Surrogate-model predictions

formula, method, interfacial work of separation [J m-2]
BaMg₂Bi₂(0001)/PbO(100) junction, surrogate r²SCAN+rVV10, 0.36
Pt₂Si(101)/Ta(110) junction, surrogate r²SCAN+rVV10, 4.1